ML estimates for known or invented materials.

Task: estimate the ML-r2SCAN result for AgIrS2 (R-3m).
Answer: electronic permittivity 10.7